# Predictions of a model fitted to DFT for real and hypothetical materials

| Formula | Space group | Functional | v_F,rms [×10⁵ m/s] |
|---|---|---|---|
| Sc-Mg-Hf compound Sc2MgHf | P4/mmm | ML-r²SCAN | 2.95 |
| Hf3Sc3Ge4Pt9 | P-62m | ML-r²SCAN | 3.32 |
| Ni7CrSc4Ge6H2 | P-3 | ML-r²SCAN | 2.48 |
| Sr3PdMg2 | C2/c | ML-r²SCAN | 3.87 |
| Y8Re3B24Os | P-1 | ML-r²SCAN | 2.80 |
| Ca10FeSi4Ru | P4/mmm | ML-r²SCAN | 2.39 |
| zirconium gallium antimonide (Zr5Ga2Sb2) | Cmce | ML-r²SCAN | 2.43 |
| strontium tin tantalum oxide (Sr4Sn3TaO12) | Cmmm | ML-r²SCAN+U | 6.03 |
| La-Y-Ti compound LaY3Ti2 | Pmc21 | ML-r²SCAN | 1.59 |
| ScAuIn | P63mc | ML-r²SCAN | 4.49 |
| Mg-Zr-Sc-In compound Mg5Zr2Sc10In5 | Immm | ML-r²SCAN | 1.98 |
| Ti-Co-Au compound Ti2CoAu | Pmmm | ML-r²SCAN | 3.27 |
| terbium telluride (Tb2Te) | P63/mmc | ML-r²SCAN | 2.91 |
| Ba-Ir-Ga compound BaIr2Ga3 | Cmcm | ML-r²SCAN | 4.40 |
| Fe12Al6NbTi2Ta3 | P4/mbm | ML-r²SCAN | 2.94 |
| Ta7Al6Ir8Pt | P4/mmm | ML-r²SCAN | 4.99 |
| TiNb6Mo2 | C2/m | ML-r²SCAN | 4.15 |
| platinum bismuth antimonide (Pt2BiSb3) | R-3 | ML-r²SCAN | 5.36 |
| Ti4Mn5Cr6Pt2 | Cm | ML-r²SCAN | 1.97 |
| Y-Fe-Ni-Pd compound YFe2Ni2Pd2 | I4/mmm | ML-r²SCAN | 3.56 |
| Mg-Al-Ni-Ru compound Mg3Al21Ni4Ru20 | C2 | ML-r²SCAN | 3.12 |
| Co5Cr5AlTiSr8 | I-4m2 | ML-r²SCAN | 2.04 |
| Sn3SbTe6 | P21/m | ML-r²SCAN+rVV10 | 3.47 |
| Au9Pt3Ir4Y3La3 | Pmm2 | ML-r²SCAN | 4.46 |
| chromium bismuth arsenide (Cr3Bi10As5) | Fm-3m | ML-r²SCAN+rVV10 | 4.38 |
| Ga6In2AlZr9Mg9 | P-62m | ML-r²SCAN | 2.91 |
| Ca-Ga-Cd compound CaGa4Cd2 | P63/mmc | ML-r²SCAN | 8.2 |
| niobium silicide (Nb13Si3) | Pmm2 | ML-r²SCAN | 2.36 |
| Y-Pd-Zn compound YPd4Zn8 | I4/mmm | ML-r²SCAN | 6.37 |
| Np2Zn2Se | R-3m | ML-r²SCAN | 2.90 |
| Ga-Cr-Fe compound Ga6CrFe | P-6m2 | ML-r²SCAN | 4.22 |
| Ca-La compound CaLa31 | R-3m | ML-r²SCAN | 2.48 |